Estimates for ideal, clean interfaces

Calculations on R-3m Sb2Te3(0001) on P4/nmm Ba2OTe(001) with ML-estimated r²SCAN+rVV10 yield a work of separation per unit area of 0.36 J/m2.